Neural-network predictions

* Cd4(OH)S3Cl in #11: ML-r²SCAN+rVV10 formation energy -0.96 eV atom⁻¹